Estimated by a model fitted to DFT

rutile GeO2 [P42/mnm], Hf-on-Ge substitution adjacent to Fe at an interstitial site by ML-HSE06 (remark: shallow levels aren't counted) => E(+3/+2) − E_VBM 0.76 eV
wurtzite ZnO, S at a site normally held by O and La substituting for Zn on neighbouring sites by estimated HSE06 => neutral complex dissociation energy -0.16 eV
wurtzite GaN, W-on-Ga substitution and the Si_Ga substitutional defect on neighbouring sites by ML-estimated HSE06 (remark: shallow levels aren't counted) => position of the +4/+3 level above the VBM 0.71 eV
HfZrO4 [Pc], Cd_Zr-O_i pair, an ordered alloy by ML-estimated HSE06 => complex binding energy for total charge +2 1.03 eV
monoclinic ZrO2, one Sn atom in place of a host Zr atom in the first coordination shell of O at an interstitial site by estimated HSE06 => binding energy (positive if they attract) (Sn_Zr(0) + O_i(-2) → Sn_Zr–O_i(-2)) 0.08 eV
HfO2 [Pca21], Re migration by the interstitial mechanism, polar orthorhombic, charge +1 by ML-estimated r2SCAN => migration enthalpy 2.69 eV
bixbyite In2O3, nearest-neighbor pair of substitutional tungsten on the indium sublattice and an Ag_In substitution by ML-predicted HSE06 => complex binding energy with E_F at the conduction band's bottom 2.44 eV
c-Si, nearest-neighbour pair of Pt occupying one Si site and an interstitial Si atom by estimated HSE06 (remark: shallow levels aren't counted) => +1/0 thermodynamic level below the CBM 0.72 eV
orthorhombic Si2N2O, Ti on the Si sublattice as a nearest neighbour of one H atom in an interstitial position by ML-HSE06 => binding energy for Ti_Si(0) + H_i(+1) → Ti_Si–H_i(+1) 0.33 eV
α-quartz SiO2, Ca substituting for Si in the first coordination shell of substitutional P on the Si site by surrogate HSE06 => binding energy in the neutral charge state 5.99 eV
β-Si3N4, Mn atom occupying a Si site next to substitutional S on the N sublattice by ML-predicted HSE06 (remark: shallow levels aren't counted) => position of the 0/-1 level above the VBM 2.64 eV
2H-WS2, Cl at a site normally held by S directly beside an interstitial Mn atom by ML-estimated HSE06 (remark: shallow levels aren't counted) => E_C − ε(+2/+1) 0.91 eV
ZnTe [F-43m], nearest-neighbour pair of a single F interstitial and a single Ga atom replacing Te by surrogate HSE06 => energy gain upon Ga_Te(0) + F_i(-1) → Ga_Te–F_i(-1) 0.38 eV
cubic BAs [F-43m], Li on B's site next to interstitial vanadium (V, which isn't a vacancy) by ML-predicted HSE06 hybrid DFT (remark: shallow levels aren't counted) => transition level above valence band (+1/0) 0.14 eV
crystalline InGaZnO4, with Ga and Zn ordered in rows, complex of one Na atom in place of a host Zn atom and one Lu atom in place of a host Zn atom at nearest-neighbour separation by ML-predicted HSE06 (remark: shallow levels aren't counted) => +1/0 charge-state transition energy above the VBM 0.13 eV
InP [F-43m], Cr interstitial in the +3 charge state, zinc-blende by ML-r2SCAN => kinetic barrier to long-range diffusion 1.54 eV